## La2Mg2TeSe4 in R3m, Eu on La's site, in the growth that favours it most
ML-r2SCAN+rVV10 with HSE06 band edges results
remark: further charges may be stable
E_form (E_F at midgap): -0.08 eV

## NaNbO3/YIn0.5Sc0.5O3 heterojunction, strained to PbSnO3 (001)
an ML model of a dielectric-dependent hybrid + spin-orbit coupling results
remark: this method failed a lab check
conduction band step from NaNbO3 to YSc0.5In0.5O3: 2.93 eV

## Ta2B/Si(100) contact, with As segregated at the interface
ML-r2SCAN results
areal energy density of the interface: 1.17 J/m²

## Cs3Sc2V2O8(PO4) in No. 15, (100) facet
ML-PBEsol results
surface energy γ: 0.32 J/m²

## CeInMoN3 (001) in No. 5
ML-r2SCAN results
work function: 3.65 eV

## Lu3O2F5 in No. 62
ML-r2SCAN results
rigidity modulus: 59 GPa

## SrAg2F8 (112) in No. 97, from the bulk band edges
ML-HSE06 results
E_vac − E_VBM: 10.58 eV

## melt-quenched amorphous Ge–Si–S (9 at.% Ge, 21 at.% Si and 70 at.% S)
ML-r2SCAN+D3 results
remark: a learned potential made the glass
estimated gap without tail states: 2.71 eV

## In0.1875Al0.8125As0.75Sb0.25/GaSb0.5625As0.4375 heterojunction, strained to InP (001)
ML-HSE06 + spin-orbit coupling results
remark: this method failed a lab check
conduction band step from In0.1875Al0.8125As0.75Sb0.25 to GaAs0.4375Sb0.5625: -0.36 eV

## NaCl(100)/BaCO3(001) interface
ML-r2SCAN+rVV10 results
remark: this method failed a lab check
ideal work of separation: 0.38 J/m²

## La2Mg3N4 in R-3m, (10-14) surface
ML-r2SCAN+rVV10 results
E_vac − E_VBM: 3.02 eV

## Tc impurity in Ru at T = 700 K
ML-r2SCAN results
grain boundary segregation free energy: -0.09 eV

## Sc2Rh3Al5 (51-2) in No. 15
ML-r2SCAN results
work function: 4.05 eV

## Ba2MgWO6(111)/TmOI(001)
ML-r2SCAN+rVV10 with HSE06 band edges results
remark: 4f levels left out
valence band step from TmOI to Ba2MgWO6: 1.66 eV

## Mg2TiVTaN5 in P63mc
ML-r2SCAN results
rigidity modulus: 158 GPa

## TlCl(100)/WSe2(0001) interface
ML-r2SCAN+rVV10 results
remark: this method failed a lab check
ideal work of separation: 0.25 J/m²

## Mg3BeGa8Te16 in No. 81, Be vacancy
ML-DD-RSH-CAM results
remark: further charges may be stable
trap level E_t − E_v (+1/0): 0.21 eV

## NaNbO3/SrHfO3 heterojunction, strained to PrScO3 (001)
an ML model of a dielectric-dependent hybrid + spin-orbit coupling results
remark: this method failed a lab check
valence band step from SrHfO3 to NaNbO3: 0.63 eV

## melt-quenched amorphous Si–As–Te–Se (4 at.% Si, 38 at.% As, 47 at.% Te and 11 at.% Se)
ML-r2SCAN+D3 results
remark: a learned potential made the glass
estimated gap without tail states: 1.13 eV

## Nb5CuB3 in P4/mbm, (211) surface
ML-r2SCAN results
O adsorption energy (r2SCAN): -2.75 eV

## YGa2BO6 in No. 15
ML-r2SCAN, quasi-harmonic to first order results
direction-averaged linear expansion coefficient α_L(300 K) computed with the r2SCAN functional: 4.0 10⁻⁶/K

## CsS(011)/CdSnP2(100)
ML-r2SCAN+rVV10 with HSE06 band edges results
valence band step from CdSnP2 to CsS: -0.17 eV

## V2W3Mo4 in No. 164
ML-r2SCAN results
estimated electronic band gap: 0.00 eV

## monolayer ZrNCl in contact with Bi(01-12)
ML-r2SCAN+rVV10 with HSE06 band edges results
remark: this method failed a lab check
n-SBH: 0.19 eV

## Fr6Te2S in No. 189
ML-HSE06 results
estimated electronic band gap: 2.00 eV

## amorphous Hf78Al22 oxide
ML-r2SCAN+rVV10 results
remark: a learned potential made the glass
Young's modulus: 154 GPa

## HfSe3 in No. 11, Se-site P, defect formation energy minimized over growth conditions
ML-r2SCAN+rVV10 with HSE06 band edges results
remark: further charges may be stable
E_form (E_F at midgap): 1.55 eV

## melt-quenched amorphous Si–As–Te (18 at.% Si, 22 at.% As and 60 at.% Te)
ML-r2SCAN+rVV10 results
remark: a learned potential made the glass
Young's modulus: 18.0 GPa

## crystalline IrNi on amorphous HfO2 with 4.5 O/nm² between them
ML-r2SCAN results
remark: a learned potential made the glass; this method failed a lab check
effective work function (EWF): 5.45 eV

## Fe2Ag5Pt5 in C2/m
ML-r2SCAN results
plasma frequency: 4.55 eV

## Zn4V2O9 in P21, W on V's site
an ML model of the study of a defect (r2SCAN, against HSE06's band edges) results
remark: further charges may be stable
defect formation energy (DFE) with E_F at the center of the band gap, under defect-favoring growth conditions: -0.03 eV

## Ga2TaNb3O12 in No. 8, Ga vacancy
ML-HSE06 results
remark: further charges may be stable
acceptor ionization energy (0/-1): 0.58 eV